compound & space group & system & theory & remark & result \\
\hline
melt-quenched amorphous Ta0.52Nb0.28Hf0.2O2.4 & - & - & ML-r2SCAN+rVV10 & a learned potential made the glass & density 6.81 g cm⁻³ \\
TiCr2 on an InAlAs2(001) substrate & - & - & ML-DFT-r2SCAN & - & interface energy E_int 0.36 J/m² \\
single-layer InSe in contact with W(110) & - & - & ML-r2SCAN+rVV10 & - & rigid work of separation 4.24 J/m² \\
O9Sr4Ta2 & P-3c1 & Sr vacancy (V(Sr)) diffusion, ion charge: 2, path: the easiest & ML-r2SCAN on a learned potential's paths & - & migration energy barrier 0.88 eV \\